Predictions of a model fitted to DFT.

Crystal, Symmetry, System, Method, Remark, Result
orthorhombic Al6CdCr2Li3Y4, "Cmcm, orthorhombic", -, ML-r2SCAN+rVV10, -, E_coh 3.65 eV atom⁻¹
tetragonal Ag2BeS4Si, "I-4, tetragonal", absolute temperature 300 K, ML-r2SCAN+rVV10, -, frequency at which the normalised accumulated lattice thermal conductivity reaches 90% 200 cm⁻¹
tetragonal Bi2Mg6NP, "P-42m, tetragonal", -, ML-r2SCAN+SOC, -, spin-splitting parameter α of the conduction band 0.1408 eV Å
tetragonal magnesium aluminum telluride MgAl2Te4, "P-42m, tetragonal", -, ML-r2SCAN+rVV10 shifted to the HSE06 gap, -, ideal PCE at 0.5 μm absorber thickness (direct transitions only) 10.0 %
cubic hafnium iridium silicide HfIr9Si2, "Pm-3m, cubic", -, ML-r2SCAN, "probably metallic, and in good metals electrons carry most of the heat", glass limit of κ_lat 1.05 W/mK
tetragonal TaRu(101)/Cu3Au-type VIr3(110), -, -, ML-r2SCAN+rVV10, -, contact potential difference 0.01 eV
W11Al4, P42/mnm, -, ML-r2SCAN, -, figure of merit ρ_0λ 22.3 ×10⁻¹⁶ Ω m²
hexagonal sodium yttrium germanide NaYGe, "P6_3/mmc, hexagonal", -, ML-r2SCAN, -, intensity reflection coefficient at 633 nm 49.0 %
orthorhombic CoCu2Pt9Tm3Zr, "Amm2, orthorhombic", -, ML-r2SCAN, -, intensity reflection coefficient at 650 nm 56.8 %
rhombohedral calcium lanthanum selenide CaLaSe2, "R-3m, rhombohedral", -, ML-r2SCAN+rVV10, -, worst-axis ρ_0λ 24.6 ×10⁻¹⁶ Ω m²
monoclinic AsRb2TeY4, "P2/m, monoclinic", -, ML-r2SCAN+rVV10, -, characteristic Debye temperature Θ 195 K
orthorhombic ClH3IO, "Pbcn, orthorhombic", -, ML-r2SCAN+rVV10, -, predicted slope of E_g versus the natural logarithm of volume 0.79 eV
tetragonal scandium niobium oxide ScNbO4, "I4_1/a, tetragonal", -, ML-r2SCAN, -, effective mass of holes in the c direction 4.1 mₑ
Yb2ZnH6, Fm-3m, -, ML-r2SCAN, -, longitudinal elastic wave velocity (v_l) 3.84 km/s
tetragonal Au16Ir3Mg4PtZn8, "I-4, tetragonal", -, ML-r2SCAN, -, interband imaginary permittivity ε″ at 3 eV 10.2
CaY3Co, P63/mmc, -, ML-r2SCAN, -, magnetic polarization J 0.037 T